Surrogate-model predictions

compound & symmetry & case & functional & remark & result \\
\hline
3C-SiC & F$\bar{4}$3m, No. 216 & I–H complex ($\mathrm{I_{Si}}$–$\mathrm{H_{Si}}$) & ML-HSE06 & shallow levels aren't counted & transition level above valence band (+1/0) 1.35 eV \\
polar orthorhombic HfO$_{2}$ & Pca2$_{1}$, No. 29 & Be–Ti complex ($\mathrm{Be_{i}}$–$\mathrm{Ti_{Hf}}$) & ML-predicted HSE06 & - & binding energy (positive if they attract) (Ti_Hf(-2) + Be_i(-2) → Ti_Hf–Be_i(-4)) -0.09 eV \\
alpha-Al$_{2}$O$_{3}$ & - & P–Be complex ($\mathrm{P_{Al}}$–$\mathrm{Be_{Al}}$) & estimated HSE06 & shallow levels aren't counted & transition level above valence band (+1/-1) 5.31 eV \\